Surrogate-model predictions

[ML-HSE06] 2H-WSe2 (P63/mmc), Mg_W substitution next to Mg on the W site: binding energy of the complex formed via Mg_W(0) + Mg_W(0) → Mg_W–Mg_W(0) = 1.59 eV